Machine-learning estimates, not calculations

formula & space group & system & theory & result \\
\hline
HfSiO4 & I41/amd & B on Si's site next to interstitial Mn & ML-estimated HSE06 & pairing energy for neutral defects (positive = bound) 4.5 eV \\
diamond-cubic silicon & - & vacancy-mediated B diffusion on the Si sublattice, +1 charge state & ML-predicted r2SCAN & migration barrier 2.2 eV \\